Every entry in this file is a machine-learned estimate of what the listed functional would return, not a calculated or measured result. Some random noise has been added.

The ML-estimated r²SCAN number for the relaxed film-substrate work of separation of Bi(0001) in contact with TiSi$_2$(010) (C49 type) across an interface containing a sheet density of 1.1e15 fluorine atoms per cm² (remark: not checked against measurements) is 0.06 J/m².
The ML-estimated HSE data give the interstitial trapping energy (energy before capture minus energy after, neutral charge states throughout) for a cluster of two Mg substituted next to a vacancy in silicon-I with the hydrogen interstitial attached as 2.5 eV.
For the binding energy (positive if they attract) (between neutral defects) for a vacancy of Se next to As on Se's site in 2H-WSe2 (P63/mmc), the ML-estimated HSE value is 0.3 eV.
Density functional theory with ML-estimated HSE puts the binding energy of the complex (neutral pair from neutral constituents, energy released on pairing) for gold in an interstitial position neighboring a substitutional zirconium atom in diamond cubic silicon at 2.7 eV.
The segregation energy that ML-estimated r²SCAN assigns to aluminum on a host lattice site at the interface that Si(100) forms with CaGe (remark: an idealized interface) is about -0.78 eV.
At the ML-estimated r²SCAN level, the segregation energy (energy change on moving the dopant from inside the semiconductor to its most stable interface site) for the aluminum interstitial placed at the LaRh$_3$-on-Ge(100) interface (remark: an idealized interface) is -2.9 eV.
Estimated pairing energy (neutral pair from neutral constituents, > 0 is attractive) for the Sn–Hf complex (Sn_In–Hf_i) in ZB InP (ML-estimated HSE): -0.2 eV.
Question: For the dopant-decorated vacancy Si3SeV in Ge, what is the overall cluster binding energy (all species neutral, positive when more stable than the fully separated parts) in ML-estimated HSE? Answer: 2.18 eV.
What does ML-estimated r²SCAN give for the relaxed work of separation (impurity left on the energetically preferred surface) of the Ag(111)/Co2Si-type Ni$_2$Si(210) interface with hydrogen at a coverage of 1.42 ML (remark: not checked against measurements)? 1.0 J/m².
In the ML-estimated HSE description of a substitutional Nb dopant neighboring a substitutional In dopant in α-Ge, the binding energy of the complex (energy released on pairing) for neutral pair from neutral constituents is 0.46 eV.
The ML-estimated HSE value of the binding energy of the complex (positive if bound) for neutral pair from neutral constituents for Fe on Si's site next to interstitial Zn in zinc-blende SiGe (F-43m, an ordered alloy) is about 2.1 eV.
In the case of the Al(001)/aluminium diboride-type MgB$_2$(10$\bar{1}$1) junction incorporating boron at a coverage of 1.12 ML (remark: not checked against measurements), the work of separation (relaxed separated slabs minus the joined interface, per unit area, with the impurity on its preferred side) from ML-estimated r²SCAN is 2.4 J/m².
The ML-estimated HSE E_b (neutral defects, energy released on pairing) for the F–P complex (F(As)–P(As)) in B3 AlAs is 0.4 eV.
Within the ML-estimated r2SCAN+rVV10 approximation, the relaxed work of separation for the Pd(001)/TaN-ended TaN(10$\bar{1}$1) (tungsten carbide type) interface with a sheet density of 1.1e15 nitrogen atoms per cm² (remark: this method has passed no lab check, and failed one on pairs that react) takes the value about 1.70 J/m².
For a system consisting of C on F's site next to Sb on F's site in CaF2 (Fm-3m), the ML-estimated HSE complex binding energy for neutral defects (positive if bound) is 3.5 eV.
According to ML-estimated r2SCAN+rVV10, the relaxed work of separation (impurity left on the energetically preferred surface) for the W(110)-on-Mo-ended CuAl2-type Mo$_2$B(001) interface carrying chromium at 4.9 atoms per nm² (remark: this method has passed no lab check, and failed one on pairs that react) equals 5.21 J/m².
For a pair made of an interstitial sodium atom and an interstitial niobium atom in zinc blende Si0.5Ge0.5 (an ordered alloy), the binding energy (positive if they attract) (between neutral defects) expected from ML-estimated HSE is about 0.95 eV.
